Rough figures, taken from calculations and perturbed at random

compound & symmetry & system & functional & remark & result \\
\hline
LaAlO3 & R-3c & interstitial Ta atom carrying total charge +2, rhombohedral, unpaired electrons: 1 & approximate r2SCAN & - & long-range migration barrier (in all three dimensions) 1.53 eV \\
Sc2O3 & Ia-3 & He migration by the interstitial mechanism, bixbyite, charge 0 & approximate r2SCAN & - & migration energy (in all three dimensions) 1.15 eV \\
SiC & - & Ta_int^+1, 3C & approximate HSE06 & r2SCAN's barrier changed by -0.30 eV from the smaller supercell to the larger, so it may not be converged in the cell's size; In r2SCAN, at the lowest form, the triplet lies only +0.33 eV from the closed shell before it relaxes, and it has a path only in the smaller cell & diffusion barrier (in all three dimensions) 1.13 eV \\
zircon, ZrSiO4 & - & Al atom at an interstitial site in charge state +3 & approximate r2SCAN & - & migration enthalpy (along [0 0 1]) 0.51 eV \\
rutile GeO2 & - & vacancy-assisted Cl on O sites (with V_O) carrying total charge +1 & approximate r2SCAN & - & migration enthalpy (in all three dimensions) 4.05 eV \\
InGaZnO4 & P2/m & -1 state of the N interstitial, ordered crystalline & approximate r2SCAN & - & hopping barrier for long-range diffusion (along [0 1 0]) 0.71 eV \\
TiC & Fm-3m & In(Ti) diffusing via V(Ti), rock-salt & approximate r2SCAN & The search reached its limit of time before it had tried every likely hop, so a lower path is likelier than usual; The C atoms round a vacancy of Ti can bond to each other in many ways, of which a search meets only some & migration barrier (in all three dimensions) 5.55 eV \\
BeO & P63mc & interstitial In atoms, q = +3, wurtzite & approximate r2SCAN & In r2SCAN a form with the displaced host atom further from the guest, or the host further rearranged, lies up to 0.2 eV below the lowest compact form & kinetic barrier to long-range diffusion (within the (0 0 1) plane) 2.15 eV \\
GaN & - & Sn interstitial [+4], wurtzite & approximate r2SCAN & In r2SCAN a form with the displaced host atom further from the guest, or the host further rearranged, lies up to 0.5 eV below the lowest compact form & rate-limiting migration barrier (within the (0 0 1) plane) 1.95 eV \\
MgO & Fm-3m & P interstitial with charge +3, rock-salt & approximate HSE06 & - & energy barrier for diffusion (excluding formation) (in all three dimensions) 1.93 eV \\
W & - & Sn on W moving with a neighbouring V_W, bcc & approximate r2SCAN & - & migration enthalpy (in all three dimensions) 2.1 eV \\
Ga2O3 & C2/m & -2 state of Si(Ga) diffusing via V(Ga), β-phase & approximate HSE06 & r2SCAN's barrier changed by +0.40 eV from the smaller supercell to the larger, so it may not be converged in the cell's size & activation energy for migration (within the (1 0 0) plane) 3.28 eV \\